Values estimated by a neural network for materials that may not exist (not first-principles results):

orthorhombic Y12Ni5Al [Immm, no. 71] by ML-r2SCAN -> reflectivity at 650 nm 55.4 %
orthorhombic K2PtS2 [Immm, no. 71] by ML-r²SCAN+rVV10 -> Young's modulus 57 GPa
tetragonal UTiBi4 [I422, no. 97] by ML-r²SCAN+rVV10 -> interband part of Im ε(ω) at a photon energy of 3 eV 21.0
monoclinic Zn2Ge2SbP3 [C2, no. 5] by ML-r²SCAN, of the electrons alone, at long wavelengths -> optical birefringence 0.116
orthorhombic YLuO3 [Pnma, no. 62], lutetium-on-yttrium antisite defect (LuY), optimal growth conditions for forming the defect by ML-r²SCAN with HSE06 band edges (remark: further charges may be stable) -> defect formation energy at the valence band maximum (q = 0) 0.21 eV
triclinic C22H16F6O2S2 [P-1, no. 2] by ML-r2SCAN -> r2SCAN gap without SOC 2.46 eV
rhombohedral Sr3ErRhO6 [R-3c, no. 167] by ML-r2SCAN -> electronic polarisability 19.5 Å³ per formula unit
tetragonal NiPt3Be2 [P4/mmm, no. 123] by ML-r2SCAN (remark: probably metallic, and in good metals electrons carry most of the heat) -> minimum lattice thermal conductivity 1.02 W m⁻¹ K⁻¹
monoclinic MnGa2CrS6 [C2/c, no. 15] by ML-r²SCAN shifted to the HSE06 gap -> direct absorption edge (α = 10 μm⁻¹) 1.65 eV
orthorhombic Sc2CrTc3Te6Se4 [Immm, no. 71] by ML-r2SCAN -> resistivity–mean free path product along the worst axis 312 ×10⁻¹⁶ Ω m²
rhombohedral Sc5CuGe2Se7 [R3, no. 146] by ML-r2SCAN -> theoretical density 4.97 g cm⁻³
Ba2Cu3RhS4 [I41/amd] by ML-r2SCAN -> ρλ product along the best axis 25.0 ×10⁻¹⁶ Ω m²
F-43m SiGe(110) on Imma Zn2SnO4(001) [spinel (100)] by ML-r²SCAN+rVV10 -> interface dipole 0.93 eV
Am2Sn2O7 [Fd-3m], at 300 K by ML-r2SCAN -> lattice thermal conductivity κ_L 6.0 W m⁻¹ K⁻¹
K2MnVF6 [Fm-3m] by ML-r²SCAN+U shifted to the HSE06 gap -> Abbe's number 54.4
monoclinic Zr3CuRh3 [C2/m, no. 12] by ML-r2SCAN -> bare conduction-electron plasma energy E_p 3.11 eV
orthorhombic Mn2Pt5Ga [Pbam, no. 55] by ML-r2SCAN -> interband part of Im ε(ω) at a photon energy of 0.75 eV 38.3
trigonal NbB8 [P-3m1, no. 164] by ML-r2SCAN -> net magnetic moment μ 0.000 μ_B/atom
RbPaZn3TeS2O7 [C2/m] by ML-r²SCAN+rVV10 -> highest LO phonon frequency at Γ 857 cm⁻¹
orthorhombic Ti3Zn [Pnma, no. 62] by ML-r2SCAN -> Fermi velocity v_F (rms) 1.50 ×10⁵ m/s
Sc2Rh3GeP4 [P-4m2] by ML-r2SCAN -> unscreened plasma energy (minimum over polarisation directions) 2.50 eV
orthorhombic BaC2O4 [Pmna, no. 53], sulfur dopant on an oxygen site (SO) by ML-HSE06 (remark: further charges may be stable) -> donor level (1+/0) below E_c 3.95 eV
CuCr2O7 [C2/c] by ML-r²SCAN+U -> site magnetic moment (max.) 0.72 Bohr magnetons
TlSnSrCl6 [P312] by ML-r²SCAN+U+rVV10 -> theoretical density 3.46 g cm⁻³
tetragonal PbIrO4 [I4_1md, no. 109] by ML-r2SCAN -> interband part of Im ε(ω) at a photon energy of 0.75 eV 15.1
monoclinic C2H8AgIN2O4 [P2_1/c, no. 14] by ML-r²SCAN+rVV10 -> bulk modulus B 20 GPa
β-BaV2(P2O7)2, 300 K by ML-r²SCAN+U -> Wigner coherence term as a percentage of total κ_L 9.2
trigonal Hf2TaC [P-3m1, no. 164] by ML-r2SCAN -> V/N 16.7 Å3/atom
orthorhombic Y6In28Ga11Sn15 [Cmmm, no. 65] by ML-r2SCAN -> width of the hyperbolic region 0.000 eV
glassy SiGeCaOx (Si:Ge:Ca = 72:20:8) by ML-r²SCAN with HSE06's shift (remark: a learned potential made the glass; this method failed a lab check) -> n (λ = 633 nm) 1.522
rhombohedral V3TaGe4 [R3, no. 146] by ML-r2SCAN -> μ_0M 0.025 T
monoclinic CrCd2B2SbMoO12 [C2/c, no. 15], 300 K by ML-r²SCAN+U -> median relaxation time of heat-carrying phonons 11.8 ps